Machine-learning estimates, not calculations

crystal	system	method	migration barrier [eV]
bixbyite Y₂O₃	diffusion of O-site Cl via O vacancies, 3+ charge state	estimated DFT (r2SCAN)	1.77
3C-SiC	diffusion of Si-site Zn via Si vacancies, neutral charge state	surrogate hybrid DFT (HSE06)	5.28